A fitted model's guesses for materials that may not exist.

Calculations on ordered Zr1.2Ti1.8N2 [#213] with ML-HSE06 yield a predicted bandgap energy of 0.00 eV.
With ML-r²SCAN+rVV10, we obtain for amorphous S15Si8Se77 (remark: a learned potential made the glass) a Young's modulus of 11.1 GPa.
With ML-r2SCAN, we obtain for a neutral vacancy on the Ta sublattice (V_Ta) in Ta2Zn12P7 [#174] (Ta-rich limit) a formation energy E_f of 0.34 eV.
With ML-HSE06, we obtain for NaSi4As5 [#11] a predicted bandgap energy of 1.21 eV.
Calculations on a vacancy on the Cu sublattice (V_Cu) in stannite copper cadmium germanium sulfide (at the allowed chemical potentials that minimize its formation energy) with ML-r²SCAN+rVV10 with HSE06 band edges (remark: further charges may be stable) yield a midgap formation energy of 0.22 eV.
With ML-r²SCAN with HSE06 band edges, we obtain for a vacancy on the H sublattice (V_H) in Na2H6SeSO10 [#4] (at the allowed chemical potentials that minimize its formation energy) (remark: further charges may be stable) a midgap formation energy of 0.72 eV.
With ML-r²SCAN+rVV10, we obtain for ZnGa2Te2S2 [#216] (absolute temperature 300 K) an isotope-pure lattice thermal conductivity (LTC) of 6.7 W/m·K.
With ML-r²SCAN+U+rVV10, we obtain for ordered GdSi0.875Sn0.125Cl [#25] a predicted bandgap energy of 0.00 eV.
With ML-r²SCAN with HSE06's shift, we obtain for glassy WO3-TeO2-PbO (molar ratio 55:22:23) (remark: a learned potential made the glass; this method failed a lab check) a predicted Tauc gap of 3.90 eV.
Calculations on KAlSiTe4 [#23] with ML-r2SCAN yield a bulk modulus B_0 of 13.7 GPa.
Calculations on β-Al1.5In0.25Ga0.25O3/β-AlIn0.25Ga0.75O3, pseudomorphic on β-Al1.25In0.5Ga0.25O3(−201) with an ML model of a dielectric-dependent hybrid with spin–orbit coupling (remark: this method failed a lab check) yield a conduction band step from β-Al1.5In0.25Ga0.25O3 to β-AlIn0.25Ga0.75O3 of -0.37 eV.
With ML-HSE06, we obtain for Sr3CaSc4Sb4O2 [P3m1] a predicted bandgap energy of 0.00 eV.